README: all listed values are machine-learned estimates of what the stated method would give and should not be cited as calculations or measurements. Some random noise has been added.

The ML-predicted HSE06 hybrid DFT functional places the binding energy (neutral defects, energy cost of separating the pair) for the B_Si–Na_Si pair in zinc-blende SiGe (F-43m, ordered alloy phase) at 1.21 eV.
The table lists the ML-predicted r2SCAN meta-GGA work of separation (relaxed, with the impurity staying on whichever surface gives the lower energy) for Al(001) on TiSi2(001) (C49 type) with nitrogen at 6.3 atoms per nm² between them (remark: not checked against measurements) as 1.7 J/m².
Note that the ML-predicted r2SCAN meta-GGA relaxed interfacial work of separation for a film of Sn(100) on lithium niobate-structured LiNbO3(11-20) with 12.2 hydrogen atoms per square nanometre at the interface (remark: not checked against measurements) is about 0.02 J/m².
[ML-predicted HSE06 hybrid DFT] The pair dissociation energy (energy needed to split the neutral pair into isolated neutral defects) for one bromine atom in place of a host Se atom as a nearest neighbour of a single tantalum adatom in monolayer WSe2 is 2.6 eV.
Method: ML-predicted HSE06 hybrid DFT; property: binding energy for neutral pair from neutral constituents (positive if bound); structure: the As-H pair (As$_{\mathrm{C}}$–H$_{\mathrm{C}}$) in C (Fd$\bar{3}$m, cubic); value: 7.2 eV.
For the relaxed work of separation (cost per unit area of detaching the film, with the impurity on the more favourable face) for Bi(0001) in contact with MnP-structured NiSi(111) across an interface containing zirconium at an areal density of 4.4 nm^-2 (remark: this method has passed no lab check, and failed one on pairs that react), the ML-predicted r2SCAN+rVV10 value is about 1.94 J/m².
